Neural-network predictions for possibly hypothetical materials

When B-terminated aluminium diboride-structured AlB2(0001) with an Al3Sc(111) overlayer is calculated with ML-r²SCAN+rVV10 (remark: this method failed a lab check), the θc is 25 degrees.